{"compound": "Na2Ga2SeS3", "space_group": "#5", "system": "vacant sodium site, in the growth that favours it most", "method": "ML-r²SCAN with HSE06 band edges", "remark": "further charges may be stable", "defect formation energy with EF halfway between the VBM and CBM [eV]": 0.2}
{"compound": "strontium aluminum phosphide Sr3AlP3", "space_group": "#64", "system": "fluorine in an interstitial position, in the growth that favours it most", "method": "ML-r²SCAN+rVV10 with HSE06 band edges", "remark": "further charges may be stable", "defect formation energy with EF halfway between the VBM and CBM [eV]": 1.4}
{"compound": "Ga2SiSe", "space_group": "#122", "system": "carbon in an interstitial position", "method": "an ML model of the study of a defect (r²SCAN, against HSE06's band edges)", "remark": "further charges may be stable", "formation energy of the defect with the Fermi level at mid-gap, under growth conditions that favour it [eV]": 4.0}
{"compound": "CuP2Se", "space_group": "Pbca", "system": "F on Se's site, in the growth that favours it most", "method": "ML-r²SCAN+rVV10 with HSE06 band edges", "remark": "further charges may be stable", "defect formation energy with EF halfway between the VBM and CBM [eV]": 1.4}
{"compound": "Na5WSbSe8", "space_group": "P-4", "system": "Na vacancy, in the growth that favours it most", "method": "ML-r²SCAN+rVV10 with HSE06 band edges", "remark": "further charges may be stable", "defect formation energy with EF halfway between the VBM and CBM [eV]": 0.7}
{"compound": "ZnSnAsP", "space_group": "#9", "system": "tin antisite on the arsenic site", "method": "an ML model of the study of a defect (r²SCAN, against HSE06's band edges)", "remark": "further charges may be stable", "formation energy of the defect with the Fermi level at mid-gap, under growth conditions that favour it [eV]": 1.1}
{"compound": "magnesium cadmium zinc selenide MgCd2ZnSe4", "space_group": "#82", "system": "lithium substituting for magnesium", "method": "an ML model of the study of a defect (r²SCAN+rVV10, against HSE06's band edges)", "remark": "further charges may be stable", "formation energy of the defect with the Fermi level at mid-gap, under growth conditions that favour it [eV]": 0.3}
{"compound": "Al4Sb2Te3", "space_group": "Imm2", "system": "interstitial H", "method": "an ML model of the study of a defect (r²SCAN+rVV10, against HSE06's band edges)", "remark": "further charges may be stable", "formation energy of the defect with the Fermi level at mid-gap, under growth conditions that favour it [eV]": 1.2}
{"compound": "(CS2)(S12)", "space_group": "#166", "system": "aluminum substituting for carbon", "method": "an ML model of the study of a defect (r²SCAN+rVV10, against HSE06's band edges)", "remark": "further charges may be stable", "formation energy of the defect with the Fermi level at mid-gap, under growth conditions that favour it [eV]": 1.7}
{"compound": "calcium phosphide CaP2", "space_group": "#96", "system": "manganese in an interstitial position", "method": "an ML model of the study of a defect (r²SCAN, against HSE06's band edges)", "remark": "further charges may be stable", "formation energy of the defect with the Fermi level at mid-gap, under growth conditions that favour it [eV]": 2.0}
{"compound": "Ba2GeTe2Se2", "space_group": "#11", "system": "chlorine substituting for selenium, in the growth that favours it most", "method": "ML-r²SCAN+rVV10 with HSE06 band edges", "remark": "further charges may be stable", "defect formation energy with EF halfway between the VBM and CBM [eV]": 1.2}
{"compound": "SrPTe3", "space_group": "P21/c", "system": "Se on P's site, in the growth that favours it most", "method": "ML-r²SCAN+rVV10 with HSE06 band edges", "remark": "further charges may be stable", "defect formation energy with EF halfway between the VBM and CBM [eV]": 1.8}
{"compound": "MgSnO3", "space_group": "R3c", "system": "Sb on Sn's site, in the growth that favours it most", "method": "ML-r²SCAN with HSE06 band edges", "remark": "further charges may be stable", "defect formation energy with EF halfway between the VBM and CBM [eV]": -1.3}
{"compound": "Zn2Sn2SbP3", "space_group": "C2", "system": "interstitial H", "method": "an ML model of the study of a defect (r²SCAN+rVV10, against HSE06's band edges)", "remark": "further charges may be stable", "formation energy of the defect with the Fermi level at mid-gap, under growth conditions that favour it [eV]": 1.5}
{"compound": "LaOS", "space_group": "#64", "system": "chlorine substituting for oxygen, in the growth that favours it most", "method": "ML-r²SCAN with HSE06 band edges", "remark": "further charges may be stable", "defect formation energy with EF halfway between the VBM and CBM [eV]": 3.0}
{"compound": "magnesium zinc beryllium sulfide Mg2ZnBeS4", "space_group": "#121", "system": "vacant sulfur site, in the growth that favours it most", "method": "ML-r²SCAN with HSE06 band edges", "remark": "further charges may be stable", "defect formation energy with EF halfway between the VBM and CBM [eV]": 2.2}
{"compound": "rubidium lithium lead oxide Rb2Li14Pb3O14", "space_group": "#71", "system": "iodine in an interstitial position, in the growth that favours it most", "method": "ML-r²SCAN with HSE06 band edges", "remark": "further charges may be stable", "defect formation energy with EF halfway between the VBM and CBM [eV]": 5.2}
{"compound": "barium silver antimonide Ba2AgSb", "space_group": "#225", "system": "zinc substituting for antimony, in the growth that favours it most", "method": "ML-r²SCAN+rVV10 with HSE06 band edges", "remark": "further charges may be stable", "defect formation energy with EF halfway between the VBM and CBM [eV]": 1.0}
{"compound": "magnesium cadmium telluride MgCd3Te4", "space_group": "#215", "system": "magnesium antisite on the cadmium site, in the growth that favours it most", "method": "ML-r²SCAN+rVV10 with HSE06 band edges", "remark": "further charges may be stable", "defect formation energy with EF halfway between the VBM and CBM [eV]": 0.0}
{"compound": "NaScTe2", "space_group": "Fd-3m", "system": "Na vacancy, in the growth that favours it most", "method": "ML-r²SCAN+rVV10 with HSE06 band edges", "remark": "further charges may be stable", "defect formation energy with EF halfway between the VBM and CBM [eV]": 0.0}
{"compound": "strontium zinc manganese selenide SrZnMnSe3", "space_group": "#63", "system": "magnesium substituting for zinc", "method": "an ML model of the study of a defect (r²SCAN, against HSE06's band edges, with one trapped carrier's self-interaction removed)", "remark": "further charges may be stable", "formation energy of the defect with the Fermi level at mid-gap, under growth conditions that favour it [eV]": 0.4}
{"compound": "calcium hafnium titanium nitride Ca3HfTi2N6", "space_group": "#12", "system": "vacant hafnium site, in the growth that favours it most", "method": "ML-r²SCAN with HSE06 band edges", "remark": "further charges may be stable", "defect formation energy with EF halfway between the VBM and CBM [eV]": 5.6}
{"compound": "antifluorite Mg2Si", "system": "hydrogen in an interstitial position", "method": "an ML model of the study of a defect (r²SCAN, against HSE06's band edges)", "remark": "further charges may be stable", "formation energy of the defect with the Fermi level at mid-gap, under growth conditions that favour it [eV]": 1.4}
{"compound": "calcium hafnium oxide Ca3Hf2O7", "space_group": "#36", "system": "calcium self-interstitial, in the growth that favours it most", "method": "ML-r²SCAN with HSE06 band edges", "remark": "further charges may be stable", "defect formation energy with EF halfway between the VBM and CBM [eV]": 0.5}